ML-r2SCAN gives vanadium disilicide on H-terminated diamond (111) an interface energy E<sub>int</sub> of 1.22 J/m^2. ML-PBE0 predicts that Nd2 O12 W3 in Ia-3d (remark: 4f levels left out) has a predicted E<sub>g</sub> of 6.97 eV. ML-r2SCAN+rVV10 predicts that Ba2 Bi1 In1 O5 in Cmc2<sub>1</sub> has an average lattice thermal conductivity κ<sub>L</sub> at 300 K without isotope scattering (Boltzmann transport equation, r2SCAN) of 2.50 W/m·K. ML-r2SCAN+rVV10 predicts that amorphous YBO<sub>x</sub>N<sub>y</sub> (Y:B = 80:20, O:N = 77:23) (remark: a learned potential made the glass) has a formation energy per atom (E<sub>form</sub>) of -3.13 eV per atom. ML-DD-RSH-CAM gives Pr on Pd's site in PdSeO3 in C2/m (remark: further charges may be stable; 4f levels left out) a donor level (0/1+) above E<sub>v</sub> of 2.36 eV. ML-r2SCAN+U gives Ce2 Cl2 Co3 O11 Si3 in Pbcn (remark: without LO-TO splitting) a highest-frequency Γ mode without LO–TO splitting of 1079 cm-1. ML-r2SCAN gives a (203) slab of Mn3 O9 Sc4 in C2/m a surface formation energy of 1.09 J/m^2. ML-r2SCAN+rVV10 predicts that Pr1 S6 Sb3 in P2<sub>1</sub>/m has a hole effective mass m<sub>p</sub>* of 1.28 mₑ. ML-r2SCAN gives Y3GaO6 in I41/a (at 300 K) a lattice thermal conductivity κ<sub>pure</sub> of isotopically pure material of 6.5 W/m·K. ML-r2SCAN+rVV10 gives F-43m GaP(110) on Fm-3m CdF2(110) (remark: this method failed a lab check) an interfacial work of separation of 1.36 J/m^2. ML-r2SCANh gives Ca6TiFe2SiO12 in C222 a predicted E<sub>g</sub> of 1.89 eV. ML-r2SCAN+rVV10 predicts that Fe(110) on TaSi2(0001) (C40 structure) (remark: this method failed a lab check) has an interfacial work of separation of 4.77 J/m^2. ML-r2SCAN predicts that a dilute Sb solute in Zr in P6/mmm has a solution enthalpy referenced to the pure solute element of -1.50 eV. ML-HSE06+SOC gives GaN/Cd0.25Zn0.75O on ZnO(10−10) (remark: this method failed a lab check) a conduction band lineup (Cd<sub>0.25</sub>Zn<sub>0.75</sub>O measured from GaN) of -0.79 eV. ML-r2SCAN gives Ba3 Ga3 Ge2 O14 Te1 in P321 a predicted E<sub>g</sub> of 0.00 eV. ML-r2SCAN with HSE06 band edges predicts that a vacancy on the germanium sublattice in Ge1 Sb2 in P4<sub>3</sub>2<sub>1</sub>2 (remark: further charges may be stable) has an acceptor level (1-/0) above E<sub>v</sub> of 0.54 eV.